crystal, space group, case, method, remark, result
BaFe2C2, I4/mmm, (001) surface, ML-r2SCAN, -, work function 1.8 eV
bilayer HInI4O12, -, -, ML-r2SCAN+rVV10, this method failed a lab check, work of separation 0.67 J/m²
SrHfO3/NaTa0.25Sb0.75O3 on CaTiO3(001), -, -, an ML model of a dielectric-dependent hybrid with spin–orbit coupling, this method failed a lab check, electron barrier from the first layer into the second -2.1 eV
Lu4SiO8, P1, -, ML-r2SCAN, without LO-TO splitting, highest zone-center phonon 922 cm⁻¹
CuTe2Cl, P2_1/c, -, ML-r2SCAN+rVV10, -, electron effective mass 0.8 electron masses
Ag3NCrO3, R3, "(11-23) slab, from the bulk band edges", ML-HSE06, -, ionization energy 6.3 eV
copper iron oxide Cu2Fe2O5, P-3m1, -, ML-r2SCAN+U, -, estimated band gap 0.8 eV
yttrium silver sulfide YAgS2, P2_12_12_1, Zr substituting for Y, ML-HSE06, further charges may be stable, transition level above valence band (+1/0) 1.7 eV
Fe2Co3NiAl2, Pn-3m, -, ML-r2SCAN, -, formation energy -0.4 eV per atom
Mg-Ti-Ru-Pt compound Mg3Ti8RuPt4, R3m, -, ML-r2SCAN, -, formation energy -0.7 eV per atom
Zr12Sc9As7N14, C2/m, -, ML-r2SCAN, -, phonon-limited resistivity at 300 K 38 μΩ cm
Nb-Ta-Al compound NbTaAl, P4/nmm, -, ML-r2SCAN, -, phonon-limited resistivity at 300 K 20 μΩ cm
non-crystalline Ta24.3Nb4.3O71.4, -, -, ML-r2SCAN, a learned potential made the glass, static dielectric constant 20
Ba-Mg-Ga compound Ba2MgGa7, P-4m2, -, ML-r2SCAN, -, formation energy -0.5 eV per atom
Mg2Ti5C2As5, Immm, (010) slab, ML-r2SCAN, -, work function 4.6 eV
BaCu2GeSe4, I222, -, ML-r2SCAN+rVV10, -, formation energy -0.8 eV per atom
interface of AlAsSb (50% Sb) with InAlP (56.25% In) on a (001) InP0.8125Sb0.1875 substrate, -, -, ML-HSE06 with spin–orbit coupling, this method failed a lab check, electron barrier from the first layer into the second -0.2 eV
interface of In0.75Ga0.25As0.875P0.125 with AlAsP (75% P) on a (001) GaAs substrate, -, -, ML-HSE06 with spin–orbit coupling, this method failed a lab check, hole barrier from the first layer into the second 1.0 eV
"Sc5Si3 on Si(001), with segregated Mo", -, -, ML-r2SCAN with HSE06 band edges, this method failed a lab check, electron barrier 0.2 eV
Er3Si5 on β-Ga2O3(001), -, -, ML-r2SCAN, -, interface energy -2.8 J/m²
Fr2SiS4, C2/m, -, ML-r2SCAN+rVV10, -, electron effective mass 1.5 electron masses
R-3m NiBr2(0001) on Ibam SiS2(100), -, -, ML-r2SCAN+rVV10 with HSE06 band edges, -, valence offset (film less substrate) -0.3 eV
lanthanum indium sulfide LaIn3S6, P2_1/m, (001) slab, ML-r2SCAN+rVV10, -, surface energy 0.6 J/m²
cesium indium aluminum telluride Cs4In3AlTe8, Cc, -, ML-r2SCAN+rVV10, without LO-TO splitting, highest zone-center phonon 300 cm⁻¹